Properties predicted by machine learning for real and hypothetical materials:

compound & functional & remark & work of separation [J/m^2] \\
\hline
film of V(110) on LiTaO3(10−10) & ML-r2SCAN+rVV10 & this method failed a lab check & 2.4 \\
film of In(101) on SrMoO4(001) & ML-r2SCAN+rVV10 & this method failed a lab check & 0.4 \\
film of TiN(001) on PtSi(210) & ML-r2SCAN+rVV10 & this method failed a lab check & 1.6 \\
film of Pb(001) on ThO2(111) & ML-r2SCAN+rVV10 & this method failed a lab check & 0.4 \\